Machine-learning estimates, not calculations

According to ML-r2SCAN+rVV10, cubic GaN(110) with a marcasite-type NiSb$_{2}$(010) overlayer (remark: this method failed a lab check: work of separation) has a W$_{sep}$ of 0.89 J m⁻².
At the ML-r2SCAN+rVV10 level, tetragonal Ca$_{4}$Sb$_{2}$O(001) with a tetragonal Ir$_{3}$Si(001) overlayer (remark: this method failed a lab check: work of separation) shows a W$_{sep}$ of 2.18 J m⁻².